{"compound": "Ca3GaAs3", "space_group": "Pnma", "method": "ML-DFT-r2SCAN", "high-frequency dielectric constant": 9.3}
{"compound": "triclinic TlCuF5", "space_group": "P-1", "method": "ML-DFT-HSE06", "high-frequency dielectric constant": 2.64}
{"compound": "BeGeSbP", "space_group": "Cc", "method": "ML-r²SCANh", "high-frequency dielectric constant": 11.5}
{"compound": "Na6Sr4VSbO12", "space_group": "P3", "method": "ML-DFT-r2SCAN", "ε_elec from r2SCAN": 3.30}
{"compound": "monoclinic VMgBaF6", "space_group": "P21", "method": "ML-r²SCAN+rVV10 and HSE06", "high-frequency dielectric constant": 2.21}
{"compound": "Cd2SeS", "space_group": "Cmc21", "method": "ML-DFT-r2SCAN", "high-frequency dielectric constant": 6.01}
{"compound": "orthorhombic FeP3O9", "space_group": "P212121", "method": "ML-HSE06, on the structure from r²SCAN+U", "high-frequency dielectric constant": 2.75}
{"compound": "CaLaAgSe3", "space_group": "Cmcm", "method": "ML-DFT-r2SCAN", "ε_elec from r2SCAN": 6.82}
{"compound": "tetragonal Na4GeS4", "space_group": "P-421c", "method": "ML-r²SCANh", "high-frequency dielectric constant": 3.58}
{"compound": "rhombohedral Mg2PBr", "space_group": "R-3m", "method": "ML-DFT-r2SCAN", "ε_elec from r2SCAN": 5.38}
{"compound": "triclinic AlLaTbNdO6", "space_group": "P-1", "method": "ML-DFT-r2SCAN", "high-frequency dielectric constant": 4.34}
{"compound": "monoclinic Rb3Sb2AsF18", "space_group": "P2/c", "method": "ML-DFT-HSE06", "high-frequency dielectric constant": 1.93}